Learned estimates of DFT results for real and hypothetical materials (not simulated directly).

ML-RPBE run on NbNi2Sr (space group Fm-3m), (110) surface finished: RPBE adsorption energy of N = -1.49 eV
ML-RPBE run on (001) ZrAs₂P₃ surface (space group P2₁/m) finished: RPBE adsorption energy of H = 0.10 eV
an ML model of the study of adsorption in HSE06 (starting from r2SCAN's structures) run on (0001) IrSi surface (space group R3̄m) finished: HSE06-calculated hydrogen adsorption energy ΔE_H = -0.49 eV
ML-RPBE run on (131) HfNi₃₅Zn₂₂As₆ surface (space group Cmmm) finished: RPBE adsorption energy of O = -0.51 eV